Machine-learning estimates, not calculations

estimated r2SCAN gives Ru migration by the interstitial mechanism in GaSb (F-43m) (zinc-blende, charge +4) an activation energy for migration of 1.46 eV.
ML-HSE06 gives Cl on the S sublattice with a single Fe interstitial as its nearest neighbour in bulk 2H-MoS2 a neutral complex dissociation energy of 0.35 eV.
surrogate HSE06 predicts that one Ta atom in place of a host Hf atom with B substituting for Hf as its nearest neighbour in hafnon, HfSiO4 has a stabilization energy of the pair in B_Hf(-1) + Ta_Hf(+1) → B_Hf–Ta_Hf(0) of 0.61 eV.
surrogate HSE06 gives a complex of As occupying one Si site and an extra K atom between lattice sites at nearest-neighbour separation in α-quartz SiO2 (remark: shallow levels aren't counted) a transition level above valence band (0/-2) of 7.1 eV.
surrogate HSE06 gives a nearest-neighbor pair of interstitial Co and Mg in place of one Sc atom in bixbyite Sc2O3 a reaction energy gain for Mg_Sc(-1) + Co_i(+3) → Mg_Sc–Co_i(+2) of 1.41 eV.
ML-predicted HSE06 predicts that In on Al's site next to Nb on Al's site in rhombohedral perovskite LaAlO3 (remark: shallow levels aren't counted) has a transition level above valence band (+1/0) of 4.39 eV.
ML-HSE06 gives a single N interstitial as a nearest neighbour of interstitial Fe in diamond cubic Si a fixed-charge binding energy (q = 0) of 1.46 eV.
estimated HSE06 gives aluminum in place of one nitrogen atom paired with a lithium atom at an interstitial site in 2H-AlN a E_B (neutral) of 2.8 eV.
ML-HSE06 predicts that a complex of Zn at a Si site and a Li atom at an interstitial site in β-Si3N4 has a binding energy (positive if they attract) (Zn_Si(-1) + Li_i(+1) → Zn_Si–Li_i(0)) of 1.04 eV.
ML-predicted HSE06 gives the Mg_Hf-V_Hf pair in Hf0.5Zr0.5O2 in hafnia's polar orthorhombic form, with Hf and Zr in alternate (001) planes a binding energy (positive if they attract) (Mg_Hf(-1) + v_Hf(0) → Mg_Hf–v_Hf(-1)) of 1.23 eV.
ML-predicted HSE06 predicts that a complex of one N atom in an interstitial position and the Ta-on-Ga substitution at nearest-neighbour separation in wurtzite GaN (P63mc) (remark: shallow levels aren't counted) has a +2/+1 charge-state transition energy above the VBM of 1.16 eV.
surrogate HSE06 gives an In_Hf substitution next to a Hf vacancy in monoclinic HfO2 (P21/c) a pair binding energy at total charge +1 of 0.71 eV.
surrogate HSE06 predicts that Zn occupying one Ga site with Ge on the Ga sublattice as its nearest neighbour in beta-Ga2O3 (C2/m) has a binding energy (positive if they attract) (Ge_Ga(+1) + Zn_Ga(+1) → Ge_Ga–Zn_Ga(+2)) of -0.19 eV.
ML-predicted HSE06 predicts that the Mg_La-Zn_La pair in hexagonal La2O3 has a charge-conserving binding energy for Mg_La(-1) + Zn_La(-3) → Mg_La–Zn_La(-4) of 0.01 eV.
estimated HSE06 predicts that an empty In lattice site immediately neighbouring the Ge_In substitutional defect in zinc-blende InP has a binding energy (positive if they attract) (Fermi level at mid-gap) of 0.72 eV.
ML-estimated HSE06 predicts that the Li_Zr-N_i pair in monoclinic ZrO2 (remark: shallow levels aren't counted) has a 0/-1 level, VBM-referenced of 2.07 eV.
ML-HSE06 gives the nearest-neighbour pair of Ba substituting for Y and Al substituting for Y in bixbyite Y2O3 a binding energy, neutral complex from neutral partners of 0.99 eV.
estimated HSE06 gives a La atom occupying an Al site next to interstitial C in zinc-blende AlAs (remark: shallow levels aren't counted) a +1/0 level below the conduction band minimum of 1.63 eV.
ML-HSE06 predicts that Mo_int [+2] in SnO2 (P42/mnm) (rutile) has an activation energy for migration of 1.27 eV.
surrogate HSE06 gives substitutional Ag on the Si sublattice paired with a Ba_Si substitution in Si2N2O (Cmc21) a binding energy associated with Ag_Si(-1) + Ba_Si(-1) → Ag_Si–Ba_Si(-2) of 0.89 eV.
surrogate HSE06 gives an interstitial Cl atom immediately neighbouring C at a site normally held by Ge in diamond-cubic Ge an equilibrium binding energy at the valence band's top of 0.5 eV.
surrogate r2SCAN predicts that vacancy-mediated rhenium diffusion in Pt (Fm-3m) (fcc, on Pt's site, paired with a vacancy of Pt) has an activation energy for migration of 1.67 eV.
estimated HSE06 predicts that Sb on Si's site next to interstitial Li in 4H-SiC has an association energy for Sb_Si(+1) + Li_i(-1) → Sb_Si–Li_i(0) of 1.02 eV.
ML-estimated r2SCAN predicts that diffusing Pt interstitials, q = +4 in Al2O3 (corundum) has a rate-limiting migration barrier of 4.19 eV.